Estimated by a model fitted to DFT

Within surrogate r2SCAN+rVV10, WSi₂(001)/VRh₃(110) is found to have an ideal work of separation (W_sep) of 4.98 J m⁻².
Within surrogate r2SCAN+rVV10, Fm-3m Na2Se(111) on C2/c Ta2O5(100) is found to have an ideal work of separation (W_sep) of 0.47 J m⁻².
Within surrogate r2SCAN+rVV10, Cmcm CrB(010) on P4mm BaTiO3(110) (remark: this method failed a lab check: work of separation) is found to have an ideal work of separation (W_sep) of 1.74 J m⁻².
TaBO₄(110)/K₂UO₄(001) was studied in surrogate r2SCAN+rVV10, where its ideal work of separation (W_sep) equals 0.4 J m⁻².
Within surrogate r2SCAN+rVV10, RuAl(110) on TiSi-ended Ti5Si3(10−11) (Mn5Si3 structure) (remark: this method has passed no lab check, and failed one on pairs that react) is found to have a separation work of 3.67 J m⁻².
PaN(100)/SrMg₂Sb₂(0001) was studied in surrogate r2SCAN+rVV10 (remark: this method failed a lab check: work of separation), where its ideal work of separation (W_sep) equals 1.15 J m⁻².
Within surrogate r2SCAN+rVV10, Bi₂Sn₂O₇(110)/PbSe(110) is found to have an ideal work of separation (W_sep) of 0.43 J m⁻².
Within surrogate r2SCAN+rVV10, BP(100)/AlSb(100) is found to have an ideal work of separation (W_sep) of 2.64 J m⁻².